Values estimated by a neural network for known or invented materials (not calculations):

Q: What does ML-HSE06 give for a (001)-oriented surface of copper chromium aluminum sulfide (Cu2CrAlS4) (space group I-42m, tetragonal) (from the bulk band edges)?
A: The CBM depth below vacuum is 4.3 eV.

Task: estimate the ML-r2SCAN result for a (11-20)-oriented surface of beryllium carbonate (space group R-3c, rhombohedral) (from the bulk band edges).
Answer: CBM depth below vacuum 2.4 eV

Task: estimate the ML-HSE06 result for a (100)-oriented surface of praseodymium gallate (space group Pnma, orthorhombic) (from the bulk band edges) (remark: 4f levels left out).
Answer: CBM depth below vacuum 2.1 eV

Task: estimate the ML-r2SCAN result for the (102) surface of NiP2O7 (space group P21) (from the bulk band edges).
Answer: CBM depth below vacuum 7.9 eV

Task: estimate the ML-r2SCAN result for a (210)-oriented surface of Ag2ZnGeS4 (space group Pna21, orthorhombic) (from the bulk band edges).
Answer: CBM depth below vacuum 4.6 eV

Task: estimate the ML-HSE06 result for a (110)-oriented surface of Cs2SbBS4 (space group Pmn21, orthorhombic) (from the bulk band edges).
Answer: CBM depth below vacuum 1.6 eV

Q: What does ML-r2SCAN give for a (210)-oriented surface of calcium lead zinc oxide (Ca8PbZn7O16) (space group Cm, monoclinic) (from the bulk band edges)?
A: The CBM depth below vacuum is 2.0 eV.

Q: What does ML-HSE06 give for a (001)-oriented surface of iron platinum tantalum oxide (FePtTaO6) (space group Cm, monoclinic) (from the bulk band edges)?
A: The CBM depth below vacuum is 5.1 eV.

Task: estimate the ML-r2SCAN result for a (010)-oriented surface of cesium barium vanadium oxide (Cs2BaV2O7) (space group P212121, orthorhombic) (from the bulk band edges).
Answer: CBM depth below vacuum 1.5 eV

Q: What does ML-HSE06 give for the (110) surface of WMo2O6 (space group P42/mnm) (from the bulk band edges)?
A: The CBM depth below vacuum is 4.7 eV.

Task: estimate the ML-HSE06 result for a (010)-oriented surface of Ca2OBr2 (space group P21/c, monoclinic) (from the bulk band edges).
Answer: CBM depth below vacuum 1.4 eV

Q: What does ML-HSE06 give for the (001) surface of SrMgSiS4 (space group P21/m) (from the bulk band edges)?
A: The CBM depth below vacuum is 0.9 eV.

Q: What does ML-HSE06 give for the (100) surface of Nd2B4O9 (space group P-1) (from the bulk band edges) (remark: 4f levels left out)?
A: The CBM depth below vacuum is 0.0 eV.

Q: What does ML-HSE06 give for a (001)-oriented surface of zinc orthotitanate (space group Imma, orthorhombic) (from the bulk band edges)?
A: The CBM depth below vacuum is 3.7 eV.

Task: estimate the ML-r2SCAN result for a (0001)-oriented surface of Ba3Ca2Ta3RhO14 (space group R3, rhombohedral) (from the bulk band edges).
Answer: CBM depth below vacuum 0.9 eV

Q: What does ML-r2SCAN give for the (100) surface of LaYAsAuS5 (space group Pnma) (from the bulk band edges)?
A: The CBM depth below vacuum is 4.4 eV.